Properties predicted by machine learning for materials that may not exist (not calculations):

Pd6ZrY (P4/mmm, tetragonal)
functional: ML-r2SCAN
CIE 1976 lightness: 82

K2O(110)/PrMg(110) stack, fit 2
functional: ML-r2SCAN+rVV10
d_min (film–substrate): 2.1 Å

ScCs2BiS4 (I-42m, tetragonal)
functional: ML-r2SCAN shifted to the HSE06 gap
optical anisotropy Δn in the long-wavelength limit: 0.13

S2Co3O8 (P63mc)
functional: ML-r2SCAN+U
density: 4.0 g/cm^3

HfMnMg2O6 (R3, rhombohedral)
functional: ML-r2SCAN+U shifted to the HSE06 gap
n(E ⊥ c) at 589 nm: 2.2

Fe6In26La3Ca (Immm, orthorhombic)
functional: ML-r2SCAN
C11: 104 GPa

HfRb2GeO5 (Cmcm, orthorhombic)
functional: ML-r2SCAN
highest polar longitudinal optical phonon frequency: 851 1/cm

P(010)/ZnSb(100) stack
functional: ML-r2SCAN+rVV10
d_min (film–substrate): 3.0 Å

PbHgCu2Te2Se2 (C2, monoclinic)
functional: ML-r2SCAN+rVV10
E_ZPE: 21 meV/atom

Sr2NaCsCl3F3 (Pnma, orthorhombic), temp. 300 K
functional: ML-r2SCAN
median phonon mean free path for heat conduction: 6 nm

C2H3O3ScPb (R-3)
functional: ML-r2SCAN+rVV10 shifted to the HSE06 gap
birefringence value (Δn) at λ = 589 nm: 0.06

Cd(0001) on NbC(110) (rock salt structure)
functional: ML-r2SCAN+rVV10
remark: this method failed a lab check
work of adhesion (limited to the metal's work of cohesion): 0.9 J/m²